* largely disordered Cd3Ca electrode on amorphous ZrO2: ML-r²SCAN (remark: a learned potential made the glass) unrelaxed work of separation 2.19 J/m2
* amorphous Hf78Na22 oxide: ML-r2SCAN+rVV10 (remark: a learned potential made the glass) density 8.40 g/cm3
* Fe(110)/Sn-terminated orthorhombic perovskite-type CaSnO3(010) interface: ML-r2SCAN+rVV10 with HSE06 band edges E_c − E_F at the interface 1.05 eV
* NaBiF4(110) slab (P2_13), from the bulk band edges: ML-r²SCAN VBM depth below vacuum 7.74 eV
* orthorhombic Sc2Mo3O12: ML-r2SCAN+U+rVV10 predicted band gap 4.10 eV
* C5H6O6U (P2_1/c): ML-GW (G0W0 from r2SCAN) predicted band gap 5.93 eV
* Sc4VNiRh3Au (Pmm2): ML-r²SCAN ω_p 2.95 eV
* K3Mg2VF9 (P-3m1): ML-HSE06 high-frequency dielectric constant 2.06
* Ru(0001)/orthorhombic perovskite-type LaInO3(010) interface: ML-r2SCAN+rVV10 (remark: this method failed a lab check) work of separation 2.45 J/m2
* Sn61Ti18Mo12Hf9 amorphous alloy: ML-r²SCAN (remark: a learned potential made the glass; the modulus is about 15% above a fully relaxed glass's) E 70 GPa
* OsTi electrode on amorphous Al2O3: ML-r²SCAN (remark: a learned potential made the glass) unrelaxed work of separation 3.05 J/m2
* Co50Fe33Ta17 amorphous alloy: ML-r²SCAN (remark: a learned potential made the glass; the modulus is about 15% above a fully relaxed glass's) E 164 GPa
* BaPd5P3(041) slab (Cmcm): ML-r²SCAN electron work function 3.75 eV
* LaBiCu2O2Se2 (P4mm), F substituting for Se (FSe): ML-r2SCAN with HSE06 band edges (remark: further charges may be stable) charge-state transition level (+/0) referenced to the VBM 1.00 eV
* Ba2B4Se13 (P21/c), N on Se's site: ML-DD-RSH-CAM (remark: further charges may be stable) charge-state transition level (+/0) referenced to the VBM 0.65 eV
* VTa3B6 (Amm2): ML-r²SCAN G 239 GPa
* amorphous As24S76: ML-r2SCAN+D3 (remark: a learned potential made the glass) predicted band gap excluding tail states 2.19 eV
* Zn8TeO7 (F-43m), neutral vacant O site (VO), in the oxygen-rich limit: ML-r²SCAN energy of formation 3.69 eV
* Nb (Im-3m), dilute Ta solute: ML-r²SCAN solution energy E_sol (elemental solute reference) -0.01 eV
* Zn2BeO3 (Imm2), F on O's site, in the growth that favours it most: ML-r2SCAN with HSE06 band edges (remark: further charges may be stable) formation energy (E_F = E_g/2) -0.39 eV
* Zn(0001)/orthorhombic perovskite-type NaTaO3(001) interface: ML-r2SCAN+rVV10 with HSE06 band edges E_c − E_F at the interface 0.13 eV
* Sc3PtCu2 (P312): ML-r²SCAN bulk modulus B_0 107 GPa
* Ca2B5O9Cl·H2O (P1): ML-r²SCAN hole eff. mass 7.4 m₀
* Rb5W4AsO16 (Pm): ML-DD-r2SCANH with spin-orbit coupling predicted band gap 6.17 eV